Machine-learning estimates, not calculations

Crystal; Method; Remark; Result
cubic FeNi3(111)/tetragonal HfO2(001) interface; ML-r2SCAN+rVV10; this method failed a lab check: work of separation; ideal work of separation (W_sep) 1.55 J/m^2
tetragonal Sr2Nb5O9(001)/tetragonal BaCu2O2(001) interface; ML-r2SCAN+rVV10; this method failed a lab check: work of separation; ideal work of separation (W_sep) 1.96 J/m^2
CsCl-type LiTl(100)/tetragonal Fe2B(101) interface; ML-r2SCAN+rVV10; -; ideal work of separation (W_sep) 2.22 J/m^2
hexagonal Ti(0001)/orthorhombic BaI2(001) interface; ML-r2SCAN+rVV10; this method failed a lab check: work of separation; ideal work of separation (W_sep) 0.98 J/m^2
rhombohedral Sb(01-15)/fcc Co(100) interface; ML-r2SCAN+rVV10; -; ideal work of separation (W_sep) 2.47 J/m^2
cubic CoSi2(110)/fcc Cu(111) interface; ML-r2SCAN+rVV10; -; ideal work of separation (W_sep) 3.3 J/m^2
TiN(001) on AlN(11−20) (wurtzite structure); ML-r2SCAN+rVV10; this method failed its lab check; separation work 1.43 J/m^2
α-Pt2Si(112)/fcc Au(100) interface; ML-r2SCAN+rVV10; -; ideal work of separation (W_sep) 2.61 J/m^2
Fm-3m Au(111) on F-43m ZnS(100); ML-r2SCAN+rVV10; this method failed a lab check: work of separation; ideal work of separation (W_sep) 0.94 J/m^2
P42/m La2Pd2O5(100) on Pm-3m KMgF3(100); ML-r2SCAN+rVV10; -; ideal work of separation (W_sep) 0.68 J/m^2
orthorhombic Ti6Ge5(110)/hexagonal TaSi2(10-11) interface; ML-r2SCAN+rVV10; -; ideal work of separation (W_sep) 3.36 J/m^2
NiSi(210) (MnP type)–Ir(001) interface; ML-r2SCAN+rVV10; this method has passed no lab check, and failed one on pairs that react; separation work 4.63 J/m^2
tetragonal Nb3Si(100)/cubic HfC(100) interface; ML-r2SCAN+rVV10; -; ideal work of separation (W_sep) 2.84 J/m^2
fcc Pt(110)/cubic MgAl2O4(100) interface; ML-r2SCAN+rVV10; this method failed a lab check: work of separation; ideal work of separation (W_sep) 1.74 J/m^2
α-Ga(001)/cubic SrPd2(100) interface; ML-r2SCAN+rVV10; -; ideal work of separation (W_sep) 2.5 J/m^2
tetragonal Nb5Si3(100)/C15 ScNi2(100) interface; ML-r2SCAN+rVV10; -; ideal work of separation (W_sep) 4.11 J/m^2
cubic ZnGa2O4(100)/P-AuBr(001) interface; ML-r2SCAN+rVV10; -; ideal work of separation (W_sep) 0.35 J/m^2
Fm-3m Au(111) on Pa-3 RuTe2(111); ML-r2SCAN+rVV10; this method failed a lab check: work of separation; ideal work of separation (W_sep) 1.57 J/m^2
trigonal NiTe2(0001)/cubic ZnSe(111)B interface; ML-r2SCAN+rVV10; this method failed a lab check: work of separation; ideal work of separation (W_sep) 0.49 J/m^2
tetragonal Nb5Ge3(211)/cubic Si(111) interface; ML-r2SCAN+rVV10; this method failed a lab check: work of separation; ideal work of separation (W_sep) 3.19 J/m^2
cubic TiN(100)/monoclinic SrBi2O4(100) interface; ML-r2SCAN+rVV10; this method failed a lab check: work of separation; ideal work of separation (W_sep) 0.68 J/m^2
orthorhombic SrRuO3(010)/orthorhombic InGaN2(010) [wurtzite (10-10)] interface; ML-r2SCAN+rVV10; this method failed a lab check: work of separation; ideal work of separation (W_sep) 1.6 J/m^2
hexagonal Pt2Si3(10-10)/orthorhombic ZrPtGe(100) interface; ML-r2SCAN+rVV10; -; ideal work of separation (W_sep) 3.52 J/m^2
413 MAX phase AlTi4N3(0001)/cubic TbHg(111) interface; ML-r2SCAN+rVV10; -; ideal work of separation (W_sep) 3.13 J/m^2